Neural-network predictions for possibly hypothetical materials (not simulated directly).

Rh<sub>3</sub>Ir<sub>13</sub>Ni<sub>2</sub>Cr<sub>2</sub> in Pmm2 | ML-r2SCAN meta-GGA | highest plasma frequency 5.43 eV
MnCrY<sub>2</sub>Si<sub>2</sub>C in Cm | ML-r2SCAN meta-GGA | longitudinal sound speed 6.38 km/s